Output of a DFT surrogate for known or invented materials

| formula | symmetry | functional | bulk modulus [GPa] |
|---|---|---|---|
| Zn2TeO5 | #15 | ML-DFT (r2SCAN) | 149 |
| K2TlCl4 | #92 | ML-r2SCAN+rVV10 | 18.5 |
| ScHf5Fe6 | Immm | ML-DFT (r2SCAN) | 166 |
| Sr3Cu3Sb9As9O32 | #2 | ML-r2SCAN+U+rVV10 | 34.1 |
| Zn(HSeO3)2 | P21/c | ML-DFT (r2SCAN) | 35.0 |
| La4PtAu3Pb4 | #215 | ML-DFT (r2SCAN) | 71 |
| Pd5AuTe8 | #216 | ML-DFT (r2SCAN) | 78 |
| ordered Sn0.375Ge0.5Si0.125 | #160 | ML-r2SCAN+rVV10 | 63 |
| Ni25MoP8 | #63 | ML-r2SCAN+rVV10 | 232 |
| ordered CsI0.75Br0.25 | #65 | ML-r2SCAN+rVV10 | 11.4 |
| Am3IrH4Ba4 | #38 | ML-r2SCAN+rVV10 | 28.1 |
| Nb5Cu3 | #229 | ML-DFT (r2SCAN) | 173 |